Machine-learning estimates, not calculations

ML-estimated HSE06 gives interstitial Cu directly beside an empty Si lattice site in α-quartz SiO2 (space group P3221) (remark: shallow levels aren't counted) a position of the 0/-1 level above the VBM of 3.44 eV.
ML-estimated HSE06 predicts that one Cd atom in place of a host Al atom with Ca on the Al sublattice as its nearest neighbour in w-AlN (remark: shallow levels aren't counted) has a transition level above valence band (-1/-2) of 1.86 eV.
ML-HSE06 predicts that the V_In-Cr_i pair in bixbyite In2O3 (space group Ia-3) (remark: shallow levels aren't counted) has a +1/0 ionization level above the VBM of 1.85 eV.
estimated HSE06 predicts that Ag in place of one Si atom next to an Al_Si substitution in diamond cubic Si (remark: shallow levels aren't counted) has a 0/-1 level relative to the VBM of 0.62 eV.
surrogate HSE06 predicts that a nearest-neighbor pair of a Ni atom occupying a Hf site and an I_O substitution in m-HfO2 (remark: shallow levels aren't counted) has a transition level above valence band (-2/-3) of 5.43 eV.
estimated HSE06 gives As at a site normally held by Al adjacent to Sb substituting for Al in α-Al2O3 (remark: shallow levels aren't counted) a 0/-2 ionization level above the VBM of 5.89 eV.
ML-HSE06 gives a complex of the Ca_Zr substitutional defect and Fe on the Zr sublattice at nearest-neighbour separation in monoclinic ZrO2 (remark: shallow levels aren't counted) an energy of the -1/-2 transition above the valence band top of 1.71 eV.
ML-HSE06 predicts that Zn at a site normally held by Zr and one Si atom in place of a host Zr atom side by side in HfZrO4 (space group Pc) (an ordered alloy) (remark: shallow levels aren't counted) has an energy of the -1/-2 transition above the valence band top of 1.39 eV.
ML-predicted HSE06 gives a vacancy of O next to interstitial Li in alpha-quartz GeO2 (space group P3121) (remark: shallow levels aren't counted) a transition level above valence band (+3/+1) of 2.01 eV.
ML-predicted HSE06 predicts that interstitial Cl next to interstitial N in β-Ga2O3 (remark: shallow levels aren't counted) has a thermodynamic charge transition level (0/-1) from the valence band of 3.45 eV.
estimated HSE06 predicts that a F_i interstitial beside a vacant B site in bulk hexagonal BN (remark: shallow levels aren't counted) has a location of ε(+1/0) above the valence band edge of 0.83 eV.